Surrogate-model predictions

cubic Th (100)/orthorhombic Ag2SiO3 (001)
functional: ML-r²SCAN+rVV10
remark: this method failed a lab check: work of separation
interface separation energy: 3.32 J/m²

P21/c MoO2(010) on C2/m TaAs2(20-1)
functional: ML-r²SCAN+rVV10
interface separation energy: 0.84 J/m²

NiAl (110) on top of BN (110) (zinc blende structure)
functional: ML-r²SCAN+rVV10
remark: this method failed its lab check
work of interfacial separation per unit area: 1.4 J/m²

hexagonal ZrTe (10-10)/cubic Ni3Si (110)
functional: ML-r²SCAN+rVV10
interface separation energy: 1.98 J/m²

I41/amd ThSiO4(110) on R-3m RbErS2(10-11)
functional: ML-r²SCAN+rVV10
interface separation energy: 0.56 J/m²

rhombohedral NiS (02-21)/tetragonal CuAu (101)
functional: ML-r²SCAN+rVV10
interface separation energy: 1.59 J/m²

cubic Pt (110)/HfO2 (100) [Pca21]
functional: ML-r²SCAN+rVV10
remark: this method failed a lab check: work of separation
interface separation energy: 1.62 J/m²

Pm-3m ScPd3(110) on C2/m TaAs2(20-1)
functional: ML-r²SCAN+rVV10
interface separation energy: 2.63 J/m²

Fm-3m CoSi2(110) on Fd-3m YPt2(110)
functional: ML-r²SCAN+rVV10
interface separation energy: 3.4 J/m²

hexagonal GaN (10-10)/orthorhombic CaSO4 (001)
functional: ML-r²SCAN+rVV10
interface separation energy: 0.51 J/m²

orthorhombic ScAlN2 (010) [wurtzite (10-10)]/cubic OsSi (100)
functional: ML-r²SCAN+rVV10
interface separation energy: 2.59 J/m²

cubic LaH2 (110)/hexagonal Zr (0001)
functional: ML-r²SCAN+rVV10
interface separation energy: 1.84 J/m²